Surrogate-model predictions

When a cubic Laves phase NdMg₂(111)/trigonal CaCd₂Sb₂(0001) junction is calculated with ML-r²SCAN+rVV10 (remark: this method failed a lab check: work of separation), the work per unit area to separate the interface into two free surfaces is 1.69 J m-2.
We ran ML-r²SCAN+rVV10 on Pm-3n V3Si(100) on Pmn21 WTe2(001) and found that its work per unit area to separate the interface into two free surfaces is 1.4 J m-2.
When Pm-3m LuPd(100) on C2/c LaNbO4(110) is calculated with ML-r²SCAN+rVV10 (remark: this method failed a lab check: work of separation), the work per unit area to separate the interface into two free surfaces is 1.52 J m-2.
We ran ML-r²SCAN+rVV10 on a tetragonal TiAl(110)/tetragonal MgF₂(110) junction (remark: this method failed a lab check: work of separation) and found that its work per unit area to separate the interface into two free surfaces is 0.64 J m-2.
We ran ML-r²SCAN+rVV10 on Im-3m V(110) on P3121 Te(10-10) (remark: this method failed a lab check: work of separation) and found that its work per unit area to separate the interface into two free surfaces is 3.09 J m-2.
When a face-centered cubic Ag(111)/cubic YPd₃(110) junction is calculated with ML-r²SCAN+rVV10, the work per unit area to separate the interface into two free surfaces is 2.54 J m-2.
We ran ML-r²SCAN+rVV10 on a tetragonal Sn(100)/tetragonal InGaP₂(112) [zincblende (110)] junction (remark: this method failed a lab check: work of separation) and found that its work per unit area to separate the interface into two free surfaces is 0.79 J m-2.
When a CsCl-type TiTc(110)/HfO₂(010) [Pbca] junction is calculated with ML-r²SCAN+rVV10 (remark: this method failed a lab check: work of separation), the work per unit area to separate the interface into two free surfaces is 2.69 J m-2.
We ran ML-r²SCAN+rVV10 on a cubic SiC₂N₄(100)/cubic ScPdSb(110) junction and found that its work per unit area to separate the interface into two free surfaces is 1.21 J m-2.
When an α-Ti₃AlC₂(0001)/orthorhombic SrCO₃(001) junction is calculated with ML-r²SCAN+rVV10 (remark: this method failed a lab check: work of separation), the work per unit area to separate the interface into two free surfaces is 0.96 J m-2.
When P63/mmc Hf(10-10) on P212121 ZnO2H2(001) is calculated with ML-r²SCAN+rVV10 (remark: this method failed a lab check: work of separation), the work per unit area to separate the interface into two free surfaces is 2.81 J m-2.
We ran ML-r²SCAN+rVV10 on a CsCl-type VTc(110)/trigonal BaMg₂As₂(101̄1) junction (remark: this method failed a lab check: work of separation) and found that its work per unit area to separate the interface into two free surfaces is 1.54 J m-2.
When a face-centered cubic Ag(100)/PbFCl-type LaSF(101) junction is calculated with ML-r²SCAN+rVV10 (remark: this method failed a lab check: work of separation), the work per unit area to separate the interface into two free surfaces is 0.91 J m-2.
We ran ML-r²SCAN+rVV10 on the Fe(110)/C(110) (diamond structure) interface (remark: this method failed its lab check) and found that its reversible work per unit area to separate the interface into two free surfaces is 5.06 J m-2.
We ran ML-r²SCAN+rVV10 on an orthorhombic CsCuO(010)/trigonal SrMg₂Bi₂(101̄1) junction and found that its work per unit area to separate the interface into two free surfaces is 0.56 J m-2.
When an orthorhombic Fe₃Al₂Si₄(010)/face-centered cubic Pb(100) junction is calculated with ML-r²SCAN+rVV10, the work per unit area to separate the interface into two free surfaces is 1.69 J m-2.
We ran ML-r²SCAN+rVV10 on F-43m BeTe(110) on P21/c Ca3WO6(001) and found that its work per unit area to separate the interface into two free surfaces is 1.35 J m-2.
We ran ML-r²SCAN+rVV10 on C2/m TaAs2(20-1) on R-3m MgAl2Se4(0001) (remark: this method failed a lab check: work of separation) and found that its work per unit area to separate the interface into two free surfaces is 0.27 J m-2.
When a tetragonal FePt(001)/TiAl3-type NbGa₃(112) junction is calculated with ML-r²SCAN+rVV10, the work per unit area to separate the interface into two free surfaces is 4.01 J m-2.
We ran ML-r²SCAN+rVV10 on Fm-3m Ni(110) on R-3c Ga2O3(01-12) (remark: this method failed a lab check: work of separation) and found that its work per unit area to separate the interface into two free surfaces is 1.88 J m-2.
We ran ML-r²SCAN+rVV10 on Fd-3m LiZn(110) on Fm-3m Pt(111) and found that its work per unit area to separate the interface into two free surfaces is 3.96 J m-2.
We ran ML-r²SCAN+rVV10 on a cubic MgAu(111)/cubic SrF₂(110) junction (remark: this method failed a lab check: work of separation) and found that its work per unit area to separate the interface into two free surfaces is 0.96 J m-2.
When Im-3m Li(110) on P63/mmc Cr2AlC(10-10) is calculated with ML-r²SCAN+rVV10, the work per unit area to separate the interface into two free surfaces is 2.01 J m-2.
When a cubic Sc₃InN(100)/rhombohedral Bi₂GeTe₄(0001) junction is calculated with ML-r²SCAN+rVV10 (remark: this method failed a lab check: work of separation), the work per unit area to separate the interface into two free surfaces is 1.93 J m-2.
When a L21 Co₂MnSn(111)/face-centered cubic Ag(100) junction is calculated with ML-r²SCAN+rVV10, the work per unit area to separate the interface into two free surfaces is 2.66 J m-2.
When a fcc Cu(100)/face-centered cubic Ni(111) junction is calculated with ML-r²SCAN+rVV10, the work per unit area to separate the interface into two free surfaces is 3.79 J m-2.
We ran ML-r²SCAN+rVV10 on a cubic Cu₃Au(111)/cubic TbNiSb(100) junction (remark: this method failed a lab check: work of separation) and found that its work per unit area to separate the interface into two free surfaces is 2.17 J m-2.
When a hexagonal AlB₂(0001)/hexagonal Cr₂AlC(0001) junction is calculated with ML-r²SCAN+rVV10, the work per unit area to separate the interface into two free surfaces is 5.21 J m-2.
When the Pt₃Sn(111)/Re-terminated ReB₂(0001) (rhenium diboride structure) interface is calculated with ML-r²SCAN+rVV10 (remark: this method has passed no lab check, and failed one on pairs that react), the reversible work per unit area to separate the interface into two free surfaces is 4.41 J m-2.
We ran ML-r²SCAN+rVV10 on I41/amd Mo2N(100) on P-3m1 MgAl2C2(0001) (remark: this method failed a lab check: work of separation) and found that its work per unit area to separate the interface into two free surfaces is 2.41 J m-2.
We ran ML-r²SCAN+rVV10 on the Re(0001)/GaPO₄(011̄2) (berlinite structure) interface (remark: this method failed a lab check: a work of adhesion's change between two substrates) and found that its reversible work per unit area to separate the interface into two free surfaces is 1.54 J m-2.
We ran ML-r²SCAN+rVV10 on F-43m ErAuSn(110) on Fd-3m Si(110) and found that its work per unit area to separate the interface into two free surfaces is 2.31 J m-2.